Rough figures, taken from calculations and perturbed at random.

For the lowest calculated energy vs. the NN pair (charge +1, separation 5.67 Å) of B on Ga's site next to Sn on Ga's site in zinc-blende GaAs (F-43m), approximate DFT-r2SCAN yields about 0.20 eV.
Approximate DFT-r2SCAN predicts the segregation energy E_seg from the GaSb interior for Be replacing Ga at the interface between InAs and the GaSb(001) substrate (incorporated dose: 1.33x10^14 at/cm2) to be -0.03 eV.
The value we adopt for the approximate r2SCAN+rVV10 energy per unit area to separate the interface into unrelaxed slabs of the Pb(100)–ML MoSe₂ interface is about 0.21 J/m^2.
Within approximate DFT-HSE06, the association energy for E_F at midgap (> 0 is attractive) for a defect pair of a Ga atom occupying a Hf lattice site and a Sr atom occupying a Hf lattice site in hafnium zirconate (HfZrO₄) (Pc, alloy with ordered site occupancy) comes to 0.4 eV.
For a defect pair of a Sc atom occupying a Si lattice site and a Si-site vacancy in 4H-carborundum (remark: Sc_Si–v_Si(-2) can rearrange into a lower defect; Sc_Si–v_Si(-3) can rearrange into a lower defect; Sc_Si–v_Si can rearrange into a lower defect), the (-2/-3) triple acceptor level below the conduction band expected from approximate DFT-HSE06 is about 0.13 eV.
Entry for a F atom occupying an O lattice site in wurtzite beryllium monoxide: approximate PBE0 (+1/-1) transition level above the valence band = about 8.4 eV.
This section concerns the Ga-on-Si substitution with 3 Ti, 2 Ge and 1 Si neighbours at the a-Ti₀.₆₂(Si,Ge)0.38-on-Si₀.₅Ge₀.₅ contact (layer 1, site 1, sample 3), whose segregation energy relative to the bulk in approximate HSE06 (VASP, unrelaxed, k points: 2) is about -0.6 eV.
If approximate HSE06 with spin–orbit coupling is used for the AlAs/AlGaAs (87.5% Al) heterojunction on Al₀.₈₇₅Ga₀.₁₂₅As(001), the resulting conduction band offset (second layer relative to the first layer) is -0.5 eV.
Property: grain-boundary segregation free energy ΔG_seg; system: B in Ir at 650 K; approximate DFT-r2SCAN value: -1.6 eV.
Estimated ΔE_m ([1 1 -1] direction) for Sc-vacancy-assisted migration of Sc-site Y in bixbyite scandium sesquioxide (3- charge state) (approximate DFT-HSE06): about 2.43 eV.
Next is orthorhombic Ru₅Si₃(110) on an orthorhombic V₂MoO₈(010) substrate (remark: this method failed a lab check: a barrier's change between two metals on one substrate), where approximate r2SCAN+rVV10 with HSE06 band edges puts the hole injection barrier at 2.52 eV.
Applied to the GaAsSb (68.75% Sb)/GaSb heterojunction on GaP₀.₁₂₅Sb₀.₈₇₅(001), approximate HSE06 with spin–orbit coupling gives the valence band offset (first layer relative to the second layer) as about -0.4 eV.
The approximate r2SCAN+rVV10 with HSE06 band edges data give the electron injection barrier for P4/mmm TiAl(001) on I41/amd HfSiO4(100) (remark: this method failed a lab check: a barrier's change between two metals on one substrate) as 2.4 eV.
Note on a Σ3(111) grain boundary in Mo with O in hole 1 and S in hole 3 and its roomy atom taken out: E_seg per defect with approximate r2SCAN (Ansatz, on a learned potential's structure, coarse mesh) is -2.14 eV.
The migration barrier ΔE_m in all three dimensions (upper limit) for Ge migration by the interstitial mechanism in Al2O3 (R-3c, corundum, charge 0), according to approximate DFT-r2SCAN, is about 2.08 eV.
Q: What is the approximate r2SCAN+rVV10 with HSE06 band edges valence band offset (film relative to the substrate) for cubic RbI(110) grown on monoclinic ZnAs₂(100)? A: about -2.20 eV.
